amorphous Te-Ge-Si-Ga (40 at.% Ge, 11 at.% Si and 6 at.% Ga, balance Te) was studied in an ML model of a learned potential, where its density equals 4.96 g/cc.
amorphous tantalum aluminum silicon oxide (Al/(Ta+Al+Si) = 0.32, Si/(Ta+Al+Si) = 0.07) was studied in an ML model of a learned potential, where its density equals 5.52 g/cc.